Approximate values from a learned model for known or invented materials.

PtLa3C2 (space group P63/mmc), (0001) surface by ML-RPBE => OOH adsorption energy using the revised PBE functional of Hammer, Hansen and Nørskov 1.8 eV
Cs4PtS (space group P4/mmm), (112) surface by an ML model of the study of adsorption in HSE06 (starting from r2SCAN+rVV10's structures) => E_ad of C using HSE06 3.9 eV